Sc2ZrO5 (P63/mcm), (11-22) face, from the bulk band edges
functional: ML-HSE06
ionization energy: 6.99 eV

C4H3RbN2O (P21/c)
functional: ML-r2SCAN+rVV10
remark: without LO-TO splitting
highest Γ-point phonon frequency: 3423 cm⁻¹